ML-r2SCAN gives SbScO₃ (space group R3m, #160) a largest longitudinal e of 1.3 C/m².
ML-r2SCAN+rVV10 and r2SCAN predicts that W₂SeS₃ (space group P6̄m2, #187) has a largest longitudinal e of 0.0 C/m².
ML-r2SCAN and HSE06 predicts that La13Lu3O24 (space group C2) has a largest longitudinal e of 0.1 C/m².
ML-r2SCAN predicts that Ag₂CdSiSe₄ (space group I4̄, #82) has a largest longitudinal e of 0.3 C/m².
ML-r2SCAN predicts that Zr₃Ni₄Sb₂As₂ (space group I4̄2m, #121) has a largest longitudinal e of 0.1 C/m².
ML-r2SCAN predicts that Ge₂BAs (space group I4̄2d, #122) has a largest longitudinal e of 0.3 C/m².
ML-r2SCAN predicts that SbGeNbO₆ (space group P4₂nm, #102) has a largest longitudinal e of 1.1 C/m².
ML-r2SCAN predicts that Sr₃BeS₂O₂ (space group P3, #143) has a largest longitudinal e of 0.4 C/m².
ML-r2SCAN predicts that Ag₂ZnSiS₄ (space group R3, #146) has a largest longitudinal e of 0.3 C/m².
ML-r2SCAN+U and HSE06 gives La₃PdGa₅O₁₄ (space group P321, #150) a largest longitudinal e of 0.4 C/m².
ML-r2SCAN+rVV10 and r2SCAN gives MgBaZnSbAs (space group Cmc2₁, #36) a largest longitudinal e of 0.4 C/m².
ML-r2SCAN predicts that Ba₃Co₃NbSi₂O₁₄ (space group P321, #150) has a largest longitudinal e of 0.6 C/m².
ML-r2SCAN+rVV10 and r2SCAN gives ScIn3Sb4 (space group P-43m) a largest longitudinal e of 0.1 C/m².
ML-r2SCAN predicts that Mg₁₂NbO₅F₁₉ (space group P6₃cm, #185) has a largest longitudinal e of 0.3 C/m².
ML-r2SCAN gives BeAl₂SeS₃ (space group P1, #1) a largest longitudinal e of 0.2 C/m².
ML-r2SCAN gives AgBTe2 (space group I-42d) a largest longitudinal e of 0.2 C/m².
ML-r2SCAN predicts that Ca₃Sc₄O₉ (space group Cmm2, #35) has a largest longitudinal e of 0.8 C/m².
ML-r2SCAN predicts that MgZn₇O₈ (space group P3m1, #156) has a largest longitudinal e of 1.4 C/m².
ML-r2SCAN+rVV10 and r2SCAN predicts that Mg₅Te₄Se (space group P3m1, #156) has a largest longitudinal e of 0.3 C/m².
ML-r2SCAN+U and HSE06 predicts that Cr₂Fe₃Ge₆Mo₇O₂₇ (space group Fdd2, #43) has a largest longitudinal e of 0.2 C/m².
ML-r2SCAN+U and PBEsol+U predicts that CrMoSiO₆ (space group P4₂nm, #102) has a largest longitudinal e of 0.5 C/m².
ML-r2SCAN+U and HSE06 gives Co₃Cr₄O₆F₆ (space group R3, #146) a largest longitudinal e of 0.2 C/m².
ML-r2SCAN+U and HSE06 predicts that Mn17Cr7Sb7WO48 (space group P1) has a largest longitudinal e of 0.5 C/m².
ML-r2SCAN+U and HSE06 gives SnHfPtO₆ (space group P4₂nm, #102) a largest longitudinal e of 0.2 C/m².
ML-r2SCAN gives BaAlSiH (space group P3m1, #156) a largest longitudinal e of 0.4 C/m².
ML-r2SCAN gives Sr2(NO3)(OH)3 (space group P-62m) a largest longitudinal e of 0.2 C/m².
ML-r2SCAN predicts that AlCd2AgSeS3 (space group Pm) has a largest longitudinal e of 0.4 C/m².
ML-r2SCAN+rVV10 and r2SCAN predicts that Al₃InAg₄Ge₄Se₁₆ (space group P3, #143) has a largest longitudinal e of 0.2 C/m².
ML-r2SCAN gives BaB12H12 (space group P31c) a largest longitudinal e of 0.1 C/m².
ML-r2SCAN gives Y₂As₄O₁₃ (space group P4₁, #76) a largest longitudinal e of 0.1 C/m².
ML-r2SCAN predicts that FrY₂AlNi₃O₈ (space group Pmc2₁, #26) has a largest longitudinal e of 0.1 C/m².